Estimates, from a fitted model

For each compound: ML-estimated band gap [eV]; ML-estimated bulk modulus [GPa]; ML-estimated thermal conductivity [W/(cm K)]; ML-estimated Debye temperature θ_D [K]; ML-estimated melting point [K]
Ca2Bi2Se3O2 (P2_1/c) | 1.19 47 0.0110 200 1271
Ca2Sb2Se3O2 | 1.43 44 0.0127 220 1203
HfNF | 3.33 180 0.062 420 2222
WSe1.1Te0.9 (P-6m2) | 1.25 47 0.152 210 1548
Al0.17B0.83P | 2.05 150 0.94 840 2093
Mg2FeOsO6 | 1.03 170 0.057 540 1662
CuAl4.9Ga0.1S8 | 2.83 90 0.0268 440 1458
SrMg0.06Cd0.94GeS4 | 3.14 42 0.0105 260 1259
C4H10Rh0.01Zn0.99 | 5.37 11 0.0219 310 318
Ba2V4(SeO6)3 (C2/c) | 2.47 44 0.0156 310 1039
Bi4Br3O4F | 2.82 51 0.0091 180 925
Cs4BaAg2GeS6 | 2.68 22 0.00338 160 1054
BaZn4S5 | 3.30 59 0.0139 310 1578
NaAsTe | 1.22 22 0.0092 170 766
Zn6Te0.5Se4.5Cl2 | 2.52 43 0.0169 230 1292
KNa0.3Rb0.7O | 3.00 32 0.0111 250 927
Mg3Sb1.5As0.5 | 0.77 42 0.0152 250 1327
NaK2YF6 | 9.98 38 0.0197 350 1247
Ge0.21Ca0.79S | 2.85 60 0.0231 380 1762
Co2Si0.9Ge0.1O4 | 3.74 150 0.0353 550 1667
K4(HfTe5)3 | 0.91 24 0.0108 160 1070
Sr1.88Ca0.12NCl | 2.45 56 0.0203 310 1618
Sc0.2Ga0.8N (P6_3mc) | 3.57 180 0.162 590 2185
BiI0.4Cl0.6 | 0.30 22 0.0064 110 635